Values estimated by a neural network (not simulated directly):

ML-DFT-r2SCAN run on Al3 Li1 Mo1 Nb2 Ni12 Os1 [P-4m2] finished: plasma frequency = 2.38 eV